Throughout this document, values are a machine-learned model's estimates of what the named functional would produce, not calculations or measurements. Some random noise has been added.

The value we adopt for the ML-DFT-r2SCAN relaxed interfacial work of separation of TiSi(001) covered first with a sheet density of 7.8e14 Cr atoms per cm² and then with K(110) (remark: not checked against measurements) is 1.01 J/m².
[ML-DFT-HSE06] The binding energy for neutral pair from neutral constituents (positive if bound) for Ca on Ge's site next to interstitial N in diamond-cubic Ge (Fd-3m) is about 1.9 eV.
Using ML-DFT-HSE06, we find that the binding energy E$_{b}$ (neutral defects, positive means attraction) for a defect pair of hydrogen at a substitutional site and a nickel interstitial in diamond-cubic germanium (Fd$\bar{3}$m) is 2.38 eV.
ML-DFT-HSE06 puts the pairing energy for neutral defects (positive = bound) for a complex of iron incorporated on the silicon sublattice and strontium incorporated on the silicon sublattice in zinc-blende SiGe (an ordered alloy) at 1.0 eV.
The table lists the ML-DFT-r2SCAN work of separation for Ir(111) deposited over 2.3e14 F atoms per square centimetre on Ru-terminated RuSi(111) (remark: not checked against measurements) as about 2.3 J/m².
With exchange and correlation described by ML-DFT-HSE06, the binding energy (positive if they attract) (between neutral defects) for interstitial O next to interstitial Pd in MgO (Fm-3m) is 3.5 eV.
Next is Al at a site normally held by Si located at the Si(110)/VSi2 boundary (remark: an idealized interface), where ML-DFT-r2SCAN puts the solute segregation energy (energy with the dopant at its preferred interface site less that with it in the semiconductor) at -1.0 eV.
[ML-DFT-HSE06] The binding energy (positive if they attract) (between neutral defects) for the cadmium–zinc complex (Cd_Zn–Zn_i) in zinc-blende ZnS is 0.23 eV.
The ML-DFT-r2SCAN data give the relaxed interfacial work of separation for a layer of In(101) on a substrate of Ta-terminated tungsten carbide-type TaN(0001) with 10.5 atoms of S per square nanometre sandwiched between them (remark: not checked against measurements) as 0.0 J/m².
With the ML-DFT-r2SCAN functional, the relaxed separation work for an overlayer of Ir(001) on ZrO2-terminated BaZrO3(001) with 11.4 Al atoms per square nanometre at the buried interface (remark: not checked against measurements) works out to 1.2 J/m².
Modelling interstitial Cl next to interstitial Sc in cubic Sc2O3 (Ia-3) with ML-DFT-HSE06, one finds that the E_bind for neutral defects (energy released on pairing) is 4.8 eV.
In ML-DFT-r2SCAN, the relaxed separation work associated with an interface holding a sheet density of 4.1e14 Si atoms per cm² between K(110) and WSi2(001) (remark: not checked against measurements) is 0.9 J/m².
Applied to a complex of a substitutional Sr impurity at the Ga site and interstitial Al in CuAu-type InGaAs2 (ordered alloy structure), ML-DFT-HSE06 gives the binding energy E_b for neutral pair from neutral constituents (energy released on pairing) as 1.8 eV.
